Machine-learning estimates, not calculations

CuPd(110) bonded to B-terminated NbB2(0001) by estimated r2SCAN+rVV10 (remark: this method has passed no lab check, and failed one on pairs that react) => work of separation 3.68 J/m²
Fd-3m Lu2Ti2O7(100) on Pca21 ZrO2(100) by estimated r2SCAN+rVV10 => work of separation 2.22 J/m²
rhombohedral ZnPtF6(01-12) on a monoclinic Nb2O5(100) substrate by estimated r2SCAN+rVV10 => work of separation 0.72 J/m²
D03 LaMg3(100) on an orthorhombic ScGe(111) substrate by estimated r2SCAN+rVV10 => work of separation 1.58 J/m²
monoclinic TaAs2(20-1) on a monoclinic HgCdO2(11-1) substrate by estimated r2SCAN+rVV10 (remark: this method failed a lab check: work of separation) => work of separation 1.57 J/m²
rhombohedral CuRhO2(10-14) on a hexagonal BN(0001) substrate by estimated r2SCAN+rVV10 => work of separation 0.31 J/m²
monoclinic Pd7Se2(10-1) on an oP10-CrB4(101) substrate by estimated r2SCAN+rVV10 => work of separation 3.09 J/m²
tetragonal CoPt(101) on a hexagonal Zn(0001) substrate by estimated r2SCAN+rVV10 => work of separation 3.27 J/m²
cubic VN(100) on an orthorhombic PdGe(011) substrate by estimated r2SCAN+rVV10 => work of separation 1.37 J/m²
cubic PrH2(111) on a hexagonal Hf5Al3N(0001) substrate by estimated r2SCAN+rVV10 => work of separation 2.07 J/m²
tetragonal TiAl3(101) on a cubic PbTe(100) substrate by estimated r2SCAN+rVV10 (remark: this method failed a lab check: work of separation) => work of separation 1.47 J/m²
Ba(110) bonded to RuO2(101) by estimated r2SCAN+rVV10 (remark: this method has passed no lab check, and failed one on pairs that react) => work of separation 2.75 J/m²